Machine-learning estimates, not calculations

## monoclinic ZrO₂, (Cu_Zr + Ge_Zr) complex
ML-predicted HSE results
remark: shallow levels aren't counted
trap level Et − Ev (−/2−): 2.09 eV

## diamond cubic Si (Fd-3m), Pt on Si's site next to interstitial N
ML-HSE results
remark: shallow levels aren't counted
trap level Et − Ev (0/−): 0.69 eV

## alpha-Al₂O₃ (R-3c), Al-site Sc complexed with vanadium in an interstitial position
surrogate HSE results
remark: shallow levels aren't counted
trap level Et − Ev (−/2−): 7.8 eV

## monoclinic HfO2 (P21/c), Sc on Hf's site next to Ta on Hf's site
estimated HSE results
remark: shallow levels aren't counted
trap level Et − Ev (0/−): 4.79 eV

## zinc-blende GaSb, (V_Sb + Crᵢ) complex
ML-predicted HSE results
remark: shallow levels aren't counted
trap level Et − Ev (+/0): 0.24 eV

## bixbyite In₂O₃, (S_O + Liᵢ) complex
ML-HSE results
remark: shallow levels aren't counted
trap level Et − Ev (7+/5+): 0.4 eV

## cubic Sc2O3 (Ia-3), Br on O's site next to Fe on Sc's site
surrogate HSE results
remark: shallow levels aren't counted
trap level Et − Ev (−/2−): 5.18 eV

## wurtzite AlN, (Clᵢ + Nᵢ) complex
ML-predicted HSE results
remark: shallow levels aren't counted
trap level Et − Ev (2−/4−): 5.31 eV

## 4H-SiC, (N_C + Ru_Si) complex
ML-HSE results
remark: shallow levels aren't counted
trap level Et − Ev (0/−): 3.01 eV

## α-quartz GeO₂ (P3₁21), (Ba_Ge + Sn_Ge) complex
ML-predicted HSE results
remark: shallow levels aren't counted
trap level Et − Ev (+/0): 1.19 eV

## CuAu-I ordered In₀.₅Ga₀.₅As, (Te_As + Hᵢ) complex, ordered alloy structure
estimated HSE results
remark: shallow levels aren't counted
trap level Et − Ev (2+/0): 0.54 eV

## wurtzite BeO (P6₃mc), (Mo_Be + S_O) complex
estimated HSE results
remark: shallow levels aren't counted
trap level Et − Ev (2−/4−): 9.33 eV

## ordered Hf₀.₅Zr₀.₅O₂ (Pc), (Hᵢ + Zrᵢ) complex, ordered alloy structure
surrogate HSE results
remark: shallow levels aren't counted
trap level Et − Ev (3+/+): 3.72 eV

## Si2N2O (Cmc21), Mn on Si's site next to S on O's site
estimated HSE results
remark: shallow levels aren't counted
trap level Et − Ev (3+/2+): 0.12 eV

## MgO (Fm-3m), (C_O + Se_O) complex
surrogate HSE results
remark: shallow levels aren't counted
trap level Et − Ev (4+/2+): 1.57 eV

## ZrSiO₄ (I4₁/amd), (Ba_Si + V_Si) complex
ML-predicted HSE results
remark: shallow levels aren't counted
trap level Et − Ev (0/−): 2.47 eV

## InGaZnO4 (P2/m), Si on O's site next to Sn on In's site, an ordered alloy
estimated HSE results
remark: shallow levels aren't counted
trap level Et − Ev (+/0): 2.06 eV

## molybdenite (MoS₂) (P6₃/mmc), (Ti_Mo + Ti_Mo) complex
ML-estimated HSE results
remark: shallow levels aren't counted
trap level Et − Ev (−/2−): 0.51 eV

## tetragonal SrTiO₃ (I4/mcm), (Fe_Ti + Si_Ti) complex
ML-HSE results
remark: shallow levels aren't counted
trap level Et − Ev (+/−): 0.88 eV

## low quartz (SiO₂), (Sn_Si + Sn_Si) complex
ML-estimated HSE results
remark: shallow levels aren't counted
trap level Et − Ev (0/−): 5.94 eV

## zinc-blende GaP (F-43m), Ga on P's site next to a vacancy of P
surrogate HSE results
remark: shallow levels aren't counted
trap level Et − Ev (+/0): 0.7 eV

## 2H-WSe2 (P63/mmc), C on W's site next to a vacancy of Se
ML-HSE results
remark: shallow levels aren't counted
trap level Et − Ev (−/2−): 1.24 eV

## wurtzite GaN (P6₃mc), (Sr_Ga + Hᵢ) complex
ML-predicted HSE results
remark: shallow levels aren't counted
trap level Et − Ev (+/0): 0.21 eV

## BN (F-43m), (F_N + O_N) complex
estimated HSE results
remark: shallow levels aren't counted
trap level Et − Ev (3+/2+): 2.46 eV

## ZnTe (F-43m), (Cd_Zn + Hᵢ) complex
estimated HSE results
remark: shallow levels aren't counted
trap level Et − Ev (+/−): 1.19 eV

## hexagonal La₂O₃ (P-3m1), (Sr_La + Ti_La) complex
surrogate HSE results
remark: shallow levels aren't counted
trap level Et − Ev (−/2−): 4.55 eV

## C (Fd-3m), N on C's site next to interstitial Ni
ML-estimated HSE results
remark: shallow levels aren't counted
trap level Et − Ev (−/2−): 5.28 eV

## β-Ga2O3 (C2/m), P on O's site next to Te on O's site
ML-HSE results
remark: shallow levels aren't counted
trap level Et − Ev (+/−): 2.91 eV

## zinc-blende InP (F-43m), (Al_In + Ta_In) complex
ML-HSE results
remark: shallow levels aren't counted
trap level Et − Ev (2+/+): 0.97 eV

## zinc-blende BAs, (Nb_B + Sn_B) complex
ML-HSE results
remark: shallow levels aren't counted
trap level Et − Ev (3+/2+): 0.07 eV

## α-SnO (P4/nmm), Hf on Sn's site next to Mg on Sn's site
ML-HSE results
remark: shallow levels aren't counted
trap level Et − Ev (0/2−): 0.47 eV

## rutile SnO2 (P42/mnm), As on O's site next to a vacancy of Sn
ML-predicted HSE results
remark: shallow levels aren't counted
trap level Et − Ev (+/−): 2.51 eV